Values estimated by a neural network (not simulated directly).

We ran ML-r²SCAN on Sc3PtGa5O14 in P321 and found that its hole mass is 6 m_e.

We ran ML-r2SCAN+rVV10 on CaSn2Te3 in Pmc2_1 and found that its hole mass is 0.31 m_e.